- monoclinic AgGaGeS4 (silver gallium germanium sulfide) [C2/m]: ML-DFT (r2SCAN) bulk modulus B 34 GPa
- SI2 bilayer: ML-r2SCAN+rVV10 (remark: this method failed a lab check) work of separation W_sep 0.22 J/m2
- monoclinic HfTiTe4 [P2/m]: ML-r2SCAN+rVV10 bulk modulus B 29 GPa
- Fr7Na2Sn3Bi7 [P42/mmc]: ML-r2SCAN+rVV10 E_f -0.4 eV atom⁻¹
- monoclinic KCdAlTe3(110) [C2/c]: ML-DFT (r2SCAN) surface energy γ 0.2 J/m2
- CuInSn [F-43m]: ML-DFT (PBEsol) shear modulus G 27 GPa
- trigonal Al5N4(11-20) [P3m1]: an ML model of the study of adsorption in HSE06 (starting from r2SCAN+rVV10's structures) adsorption energy E_ads of H at the HSE06 level -0.9 eV
- monoclinic K2TlCrCl6 [P21/c]: ML-r2SCAN+U+rVV10 predicted E_g 2.3 eV
- film of monoclinic XeF3(010) on cubic AlAs(110): ML-r2SCAN+rVV10 with HSE06 band edges VBO (XeF3 relative to AlAs) -1.6 eV
- tetragonal AlTePO6F2 [I4/mmm], F vacancy migration, ion charge: 3, path: the easiest: ML-HSE06 on a learned potential's paths migration barrier 1.7 eV
- trigonal FeBe6Y5 [P-3m1]: ML-DFT (r2SCAN) E_f 0.0 eV atom⁻¹
- monoclinic BiS2(10-1) with a monoclinic TaAs2(10-1) overlayer: ML-r2SCAN+rVV10 with HSE06 band edges (remark: this method failed a lab check) n-SBH 0.6 eV
- a-LiSeS (atomic ratio Li:Se:S = 17:12:71): ML-r2SCAN+rVV10 (remark: a learned potential made the glass) modulus of elasticity in tension 15 GPa
- P6422 TaSi2(0001) on Pnma Mg2SiO4(100), fit 2: ML-r2SCAN+rVV10 (remark: this method failed a lab check) W_sep 1.2 J/m2
- trigonal Sc2C(01-11) on a rhombohedral B6P(10-11) substrate: ML-r2SCAN+rVV10 (remark: this method failed a lab check) W_sep 3.4 J/m2
- hexagonal BaCuSn(10-11) [P-6m2]: ML-DFT (r2SCAN) surface energy γ 0.6 J/m2